Surrogate-model predictions

ML-HSE06 run on C (space group Fd-3m), Sb_int in charge state +3, diamond-cubic finished: kinetic barrier to long-range diffusion = 5.25 eV
ML-estimated HSE06 run on Al2O3 (space group R-3c), migration of interstitial manganese, corundum, charge +2 finished: migration energy = 3.15 eV
ML-r2SCAN run on rutile SnO2, N(i) [-1] finished: activation energy for migration = 1.32 eV
estimated HSE06 run on ZnTe (space group F-43m), He interstitial in charge state 0, zinc-blende finished: migration barrier = 0.7 eV